Machine-learning estimates, not calculations

Formula & Case & Functional & Remark & Depth of the 0/-2 level below the CBM [eV] \\
\hline
monoclinic HfO2 & As on Hf's site next to Sc on Hf's site & ML-estimated HSE06 & shallow levels aren't counted & 2.22 \\